Estimates for ideal, clean interfaces

cubic ThTe(110)/orthorhombic GdScO3(100) by surrogate r²SCAN+rVV10 (remark: this method failed a lab check: work of separation) → work of separation 1.88 J/m^2
trigonal SnSe2(0001)/InSe(0001) (P63/mmc) by surrogate r²SCAN+rVV10 → work of separation 0.27 J/m^2
Pm-3m Ni3Ge(100) on Pnma Co2Si(001) by surrogate r²SCAN+rVV10 → work of separation 4.5 J/m^2
tetragonal CuAu(110)/monoclinic TaSe3(001) by surrogate r²SCAN+rVV10 → work of separation 1.1 J/m^2
cubic TiRe(110)/rhombohedral In6WO12(12-3-1) by surrogate r²SCAN+rVV10 (remark: this method failed a lab check: work of separation) → work of separation 3.28 J/m^2
Zn(0001) on top of NaTaO3(010) (orthorhombic perovskite type) by surrogate r²SCAN+rVV10 (remark: this method failed a lab check: a work of adhesion's change between two substrates) → work of separation 0.53 J/m^2
cubic TiNiSn(110)/tetragonal Bi2O2Te(103) by surrogate r²SCAN+rVV10 → work of separation 1.86 J/m^2
cubic Co2MnSi(211)/hexagonal AuSn(0001) by surrogate r²SCAN+rVV10 → work of separation 2.69 J/m^2
tetragonal CoSn2(101)/cubic SrO(100) by surrogate r²SCAN+rVV10 (remark: this method failed a lab check: work of separation) → work of separation 0.57 J/m^2
tetragonal ZrH2(101)/tetragonal MnIr(101) by surrogate r²SCAN+rVV10 → work of separation 2.89 J/m^2
hexagonal Re(10-10)/rhombohedral Pt3Te4(0001) by surrogate r²SCAN+rVV10 → work of separation 2.06 J/m^2
hexagonal Ta2AlC(0001)/rhombohedral RbYS2(11-20) by surrogate r²SCAN+rVV10 (remark: this method failed a lab check: work of separation) → work of separation 1.58 J/m^2
tetragonal CaHCl(001)/tetragonal Cu2S(100) by surrogate r²SCAN+rVV10 → work of separation 0.3 J/m^2
orthorhombic RuB2(001)/TiO2(110) (P42/mnm) by surrogate r²SCAN+rVV10 (remark: this method failed a lab check: work of separation) → work of separation 1.23 J/m^2
cubic YPt2(111)/rhombohedral Cs2O(0001) by surrogate r²SCAN+rVV10 (remark: this method failed a lab check: work of separation) → work of separation 0.71 J/m^2
Pnma PtSi(011) on P42/mnm CoF2(101) by surrogate r²SCAN+rVV10 (remark: this method failed a lab check: work of separation) → work of separation 1.08 J/m^2